# ML estimates for real and hypothetical materials (not calculations)

In3Bi2Te5Pd2Rh3 (P2/m), (001) surface; ML-r2SCAN; electron work function 4.59 eV
Hf2Bi (R-3m), (10-14) surface; ML-r2SCAN+rVV10; electron work function 3.89 eV